Formula  Theory  Remark  Formation energy per atom (ΔE$_f$) [eV/atom]
amorphous Mn51Ge49 oxide  ML-r2SCAN  a learned potential made the glass  -2.01
amorphous Si54Al46 oxynitride with 8% N  ML-r2SCAN  a learned potential made the glass  -2.81
amorphous Sb16Se84  ML-r2SCAN+D3  a learned potential made the glass  0.02
non-crystalline Ge$_{22}$Sb$_8$Se$_{26}$Te$_{44}$  ML-r2SCAN+D3  a learned potential made the glass  -0.03
non-crystalline SiSrO$_x$N$_y$ (Si:Sr = 83:17, O:N = 65:35)  ML-r2SCAN  a learned potential made the glass  -2.27
non-crystalline Y$_{0.48}$Al$_{0.33}$Sc$_{0.19}$O$_{1.5}$  ML-r2SCAN  a learned potential made the glass  -3.47
non-crystalline Al$_{0.71}$Y$_{0.17}$Si$_{0.07}$Sc$_{0.05}$O$_{1.535}$  ML-r2SCAN  a learned potential made the glass  -3.26
SiO$_2$-TiO$_2$ glass (molar ratio 96:4)  ML-r2SCAN  a learned potential made the glass  -2.92
non-crystalline Si$_{0.43}$La$_{0.37}$Sc$_{0.12}$Al$_{0.08}$O$_{1.715}$  ML-r2SCAN  a learned potential made the glass  -3.38
amorphous As38Ga13Ge49  ML-r2SCAN+D3  a learned potential made the glass  -0.17
amorphous La52Si42Ta6 oxide  ML-r2SCAN  a learned potential made the glass  -3.40
amorphous Te57Zn43 oxynitride with 10% N  ML-r2SCAN  a learned potential made the glass  -1.56